Surrogate-model predictions

{"formula": "fluorite-type CoSi2", "case": "Si-site Mo with an adjacent Si vacancy", "xc": "ML-predicted r2SCAN", "long-range migration barrier [eV]": 2.17}
{"formula": "wurtzite GaN", "case": "one Ti atom in place of a host Ga atom in the first coordination shell of the Be_i defect", "xc": "ML-estimated HSE06", "remark": "shallow levels aren't counted", "+2/+1 thermodynamic level (from VBM) [eV]": 2.88}
{"formula": "Al2O3", "sg": "R-3c", "case": "migration of interstitial Hf, corundum, charge 0", "xc": "ML-estimated r2SCAN", "rate-limiting migration barrier [eV]": 2.25}
{"formula": "hexagonal La2O3", "sg": "P-3m1", "case": "Fe at a La site paired with Ge on the La site", "xc": "ML-estimated HSE06", "remark": "shallow levels aren't counted", "ε(+3/+2) − E_V [eV]": 0.34}
{"formula": "TiO2", "sg": "P42/mnm", "case": "P on interstitial sites in charge state -1, rutile", "xc": "ML-estimated HSE06", "migration barrier [eV]": 1.26}
{"formula": "Ge-I", "case": "Sn on Ge's site next to interstitial F", "xc": "estimated HSE06", "binding energy when E_F lies at mid-gap [eV]": -0.01}
{"formula": "rutile SnO2", "case": "Sb-on-Sn substitution with Be substituting for Sn as its nearest neighbour", "xc": "ML-predicted HSE06", "remark": "shallow levels aren't counted", "thermodynamic 0/-1 level above the valence band [eV]": 1.09}
{"formula": "wurtzite AlN", "sg": "P63mc", "case": "Fe on Al's site next to a vacancy of N", "xc": "ML-predicted HSE06", "remark": "shallow levels aren't counted", "transition level above valence band (+1/0) [eV]": 2.17}
{"formula": "zinc-blende GaAs", "case": "one Zn atom in place of a host Ga atom in the first coordination shell of one Ni atom in place of a host Ga atom", "xc": "ML-predicted HSE06", "remark": "shallow levels aren't counted", "-1/-2 charge-state transition energy above the VBM [eV]": 0.47}
{"formula": "2H-MoS2", "case": "one As atom in place of a host Mo atom adjacent to one Be atom in place of a host Mo atom", "xc": "surrogate HSE06", "binding energy in the neutral charge state [eV]": 0.72}
{"formula": "monoclinic HfO2", "case": "nearest-neighbor pair of an extra, interstitial hydrogen atom and substitutional tin on the hafnium sublattice", "xc": "ML-predicted HSE06", "binding energy (positive if they attract) (between neutral defects) [eV]": 1.13}
{"formula": "3C-SiC", "sg": "F-43m", "case": "Sn_Si-Cr_i pair", "xc": "estimated HSE06", "energy released by the reaction Sn_Si(0) + Cr_i(0) → Sn_Si–Cr_i(0) [eV]": 0.06}